Values estimated by a neural network for possibly hypothetical materials (not simulated directly).

Q: What does ML-r²SCAN+rVV10 give for In$_{2}$Ge$_{3}$F$_{8}$ [C2/c] (remark: without LO-TO splitting)?
A: The top optical phonon is 543 cm-1.

Task: estimate the ML-r2SCAN result for Zr$_{8}$OsW$_{15}$O$_{64}$ [R3] (remark: without LO-TO splitting).
Answer: top optical phonon 1071 cm-1

Q: What does ML-r2SCAN give for ScGeBO$_{5}$ [P3$_{1}$] (remark: without LO-TO splitting)?
A: The top optical phonon is 1081 cm-1.

Q: What does ML-r2SCAN give for ScGa$_{2}$AlO$_{6}$ [Cm] (remark: without LO-TO splitting)?
A: The top optical phonon is 775 cm-1.

Task: estimate the ML-r2SCAN result for Be$_{4}$Zn$_{2}$Ga$_{3}$Ag$_{3}$S$_{12}$ [I-42m] (remark: without LO-TO splitting).
Answer: top optical phonon 568 cm-1

Task: estimate the ML-r2SCAN result for AcInSe$_{2}$ [I4$_{1}$/amd] (remark: without LO-TO splitting).
Answer: top optical phonon 144 cm-1

Q: What does ML-r2SCAN give for Mg$_{2}$Ta$_{2}$O$_{7}$ [P2$_{1}$/c] (remark: without LO-TO splitting)?
A: The top optical phonon is 924 cm-1.

Q: What does ML-r²SCAN+rVV10 give for In2ZrNb2S6 [R32] (remark: without LO-TO splitting)?
A: The top optical phonon is 378 cm-1.